Predictions of a model fitted to DFT for materials that may not exist (not first-principles results).

Formula; Space group; Theory; Result
triclinic Ni2Mn3Zr(PO4)6; P1, #1; ML-r²SCAN+U shifted to the HSE06 gap; direct absorption edge (α = 10 μm⁻¹) 2.90 eV
orthorhombic Ba3La3In3Pd22; Cmcm, #63; ML-r²SCAN; ρ × λ (worst axis) 48.2 ×10⁻¹⁶ Ω m²
monoclinic ZrSn2F8; C2/m, #12; ML-r²SCAN+rVV10 and r²SCAN; wavenumber of the highest-lying longitudinal polar phonon 599 cm^-1
Sr3Au2Al3; Cmcm; ML-r²SCAN; Fermi-level DOS including spin-orbit effects 0.613 per eV per atom
Fr3LiBe2F8; P-3m1; ML-r²SCAN shifted to the HSE06 gap; long-wavelength birefringence 0.0038
Sr13Ir2; P-1; ML-r²SCAN; magnitude of the spin polarisation P at the Fermi energy 5.1 %
GdY17Al6O36; Cm; ML-r²SCAN; highest magnetic moment on any atom 7.0 μ_B
monoclinic CsMgAlBr6; Cm, #8; ML-r²SCAN+rVV10 shifted to the HSE06 gap; n_∞ 1.75